NiSi(PO<sub>4</sub>)<sub>2</sub> [C2/m], (1 1 -2) surface plane by ML-r²SCAN => E − E<sub>VBM</sub> of occupied surface states 0.461 eV
Pr<sub>3</sub>NbO<sub>7</sub> [C222<sub>1</sub>], (0 1 1) surface plane by ML-r²SCAN => E − E<sub>VBM</sub> of occupied surface states 0.180 eV
MgB<sub>2</sub>O<sub>4</sub> [P2<sub>1</sub>], (2 0 -1) surface plane by ML-r²SCAN => E − E<sub>VBM</sub> of occupied surface states 0.499 eV
GaCoO<sub>3</sub> [Pnma], (2 1 0) surface plane by ML-r²SCAN => E − E<sub>VBM</sub> of occupied surface states 0.68 eV
GdAlO<sub>3</sub> [Pnma], (1 1 0) surface plane by ML-r²SCAN => E − E<sub>VBM</sub> of occupied surface states 0.508 eV
ScAlO<sub>3</sub> [R-3], (01-12) surface plane by ML-r²SCAN => E − E<sub>VBM</sub> of occupied surface states 0.477 eV
CdSnF6 [R-3], (0001) surface by ML-r²SCAN => E − E<sub>VBM</sub> of occupied surface states 0.494 eV
AgSn<sub>2</sub>(TaO<sub>4</sub>)<sub>3</sub> [R-3c], (01-12) surface plane by ML-r²SCAN => E − E<sub>VBM</sub> of occupied surface states 0.473 eV
α-Ca<sub>2</sub>SiO<sub>4</sub> [P-3m1], (10-10) surface plane by ML-r²SCAN => E − E<sub>VBM</sub> of occupied surface states 0.532 eV
Ba6Sr3ScCd3P9 [P-1], (-111) surface by ML-r²SCAN+rVV10 => E − E<sub>VBM</sub> of occupied surface states 0.181 eV
GaAl<sub>31</sub>N<sub>32</sub> [P-43m], (1 1 1) surface plane by ML-r²SCAN => E − E<sub>VBM</sub> of occupied surface states 0.89 eV
CaMgZnSb<sub>2</sub> [P-3m1], (01-14) surface plane by ML-r²SCAN+rVV10 => E − E<sub>VBM</sub> of occupied surface states 0.162 eV